## C2Au4Ga3In in P4/mmm
ML-r²SCAN results
interband ε2 (3 eV): 12.1

## MgW$_2$ in No. 111
ML-r²SCAN results
interband ε2 (3 eV): 18.9

## In2AlIr3 in R-3m
ML-r²SCAN results
interband ε2 (3 eV): 11.0

## RhPt2Zn3 in P4/mmm
ML-r²SCAN results
interband ε2 (3 eV): 10.4

## SnNiCa$_6$ in No. 191
ML-r²SCAN results
interband ε2 (3 eV): 6.41

## Mo$_4$TaSi$_3$ in No. 140
ML-r²SCAN results
interband ε2 (3 eV): 18.6

## NbPdGe in Pnma
ML-r²SCAN results
interband ε2 (3 eV): 16.0

## Ni$_2$SnIrLa in No. 107
ML-r²SCAN results
interband ε2 (3 eV): 11.8

## Ni$_{12}$Ge$_3$Si in No. 47
ML-r²SCAN results
interband ε2 (3 eV): 9.7

## Sn$_3$Ag$_{12}$Zn$_6$Zr$_2$Y in No. 6
ML-r²SCAN results
interband ε2 (3 eV): 13.1

## Ni$_5$Al$_2$Ti$_3$ in No. 223
ML-r²SCAN results
interband ε2 (3 eV): 19.9

## GaSc$_4$TeS$_2$ in No. 10
ML-r²SCAN results
interband ε2 (3 eV): 7.54

## Fe$_3$Ga$_4$MgLaCa in No. 38
ML-r²SCAN results
interband ε2 (3 eV): 13.3

## PtCo$_2$CrN in No. 123
ML-r²SCAN results
interband ε2 (3 eV): 14.5

## RuSc$_{15}$Rb$_5$O$_{10}$ in No. 71
ML-r²SCAN results
interband ε2 (3 eV): 4.46

## MoV$_3$ in No. 65
ML-r²SCAN results
interband ε2 (3 eV): 22.4